# Estimates from a network trained on simulations for known or invented materials

AuCu on Si(111), with segregated Zn / ML-r²SCAN with HSE06 band edges (remark: this method failed a lab check) / E$_c$ − E$_F$ at the interface: 0.70 eV